Surrogate-model predictions

The potassium–lanthanum complex (Kᵢ–La(Hf)) in m-HfO₂ was studied in estimated HSE06, where its binding energy (isolated defects minus complex) for La(Hf)⁰ + Kᵢ⁺¹ -> (La(Hf)–Kᵢ)⁺¹ equals 0.24 eV.
The chromium–tungsten complex (Crᵢ–W(Hf)) in HfZrO₄ [Pc, monoclinic] (chemically ordered alloy) was studied in surrogate HSE06, where its binding energy (isolated defects minus complex) for W(Hf)⁺² + Crᵢ⁺³ -> (W(Hf)–Crᵢ)⁺⁵ equals -0.55 eV.
The chlorine–boron complex (Cl(C)–B(C)) in beta-SiC was studied in surrogate HSE06, where its binding energy (isolated defects minus complex) for B(C)⁻¹ + Cl(C)⁺² -> (B(C)–Cl(C))⁺¹ equals 1.13 eV.
Y on Ga's site next to Y on Ga's site in wurtzite GaN [P63mc] was studied in surrogate HSE06, where its binding energy (isolated defects minus complex) for Y(Ga)⁰ + Y(Ga)⁰ -> (Y(Ga)–Y(Ga))⁰ equals -0.11 eV.